# Approximate values from a learned model

Pt3Sn(111) on top of HfO2(101) (tetragonal zirconia type)
functional: ML-r2SCAN+rVV10 with HSE06 band edges
ΦBn: 2.87 eV

Re(0001) on top of rock salt-structured ScN(001)
functional: ML-r2SCAN+rVV10 with HSE06 band edges
ΦBn: -0.24 eV

Mo(110) on LiTaO3(10−10) (lithium niobate structure)
functional: ML-r2SCAN+rVV10 with HSE06 band edges
ΦBn: 0.98 eV

Os(0001) on PbWO4(101) (scheelite structure)
functional: ML-r2SCAN+rVV10 with HSE06 band edges
ΦBn: 1.98 eV

Cd(0001) on top of Sr-terminated orthorhombic perovskite-structured SrHfO3(010)
functional: ML-r2SCAN+rVV10 with HSE06 band edges
ΦBn: 2.66 eV

Pt(001) on top of orthorhombic perovskite-structured YAlO3(100)
functional: ML-r2SCAN+rVV10 with HSE06 band edges
ΦBn: 4.04 eV

Os(0001) on top of ZrO2(001) (tetragonal zirconia type)
functional: ML-r2SCAN+rVV10 with HSE06 band edges
ΦBn: 1.78 eV

K(110) on top of orthorhombic perovskite-structured YAlO3(001)
functional: ML-r2SCAN+rVV10 with HSE06 band edges
ΦBn: 2.45 eV

CoAl(110) on top of thortveitite-structured Y2Si2O7(110)
functional: ML-r2SCAN+rVV10 with HSE06 band edges
ΦBn: 2.35 eV

Pb(111) on top of fluorite-structured CaF2(110)
functional: ML-r2SCAN+rVV10 with HSE06 band edges
ΦBn: 4.30 eV

In(101) on top of trigonal boria-structured B2O3(01−11)
functional: ML-r2SCAN+rVV10 with HSE06 band edges
ΦBn: 2.67 eV

TiN(001) on PbO(001) (litharge structure)
functional: ML-r2SCAN+rVV10 with HSE06 band edges
ΦBn: 0.05 eV

Ru(0001) on top of TiO2(101) (anatase type)
functional: ML-r2SCAN+rVV10 with HSE06 band edges
ΦBn: 0.27 eV

Cu(001) on top of scheelite-structured BaWO4(101)
functional: ML-r2SCAN+rVV10 with HSE06 band edges
ΦBn: 2.44 eV

Zn(0001) on top of rock salt-structured KCl(110)
functional: ML-r2SCAN+rVV10 with HSE06 band edges
ΦBn: 2.80 eV

K(110) on top of TiO2(100) (rutile type)
functional: ML-r2SCAN+rVV10 with HSE06 band edges
ΦBn: 0.17 eV

Zn(0001) on top of Sr-terminated orthorhombic perovskite-structured SrZrO3(010)
functional: ML-r2SCAN+rVV10 with HSE06 band edges
ΦBn: 1.82 eV

Pt(111) on top of sinoite-structured Si2N2O(010)
functional: ML-r2SCAN+rVV10 with HSE06 band edges
ΦBn: 4.69 eV

Cu(001) on top of rock salt-structured BaO(001)
functional: ML-r2SCAN+rVV10 with HSE06 band edges
ΦBn: 1.30 eV

Sn(100) on La-ended La2SiO5(010) (X1 oxyorthosilicate structure)
functional: ML-r2SCAN+rVV10 with HSE06 band edges
ΦBn: 2.42 eV

RuAl(110) on top of rock salt-structured KBr(110)
functional: ML-r2SCAN+rVV10 with HSE06 band edges
ΦBn: 2.03 eV

Re(0001) on top of fluorite-structured SrF2(111)
functional: ML-r2SCAN+rVV10 with HSE06 band edges
ΦBn: 3.38 eV

Nb(110) on top of lithium niobate-structured LiNbO3(11−20)
functional: ML-r2SCAN+rVV10 with HSE06 band edges
ΦBn: 0.76 eV

NiAl(110) on top of β-NaFeO2-structured MgSiN2(010)
functional: ML-r2SCAN+rVV10 with HSE06 band edges
ΦBn: 2.91 eV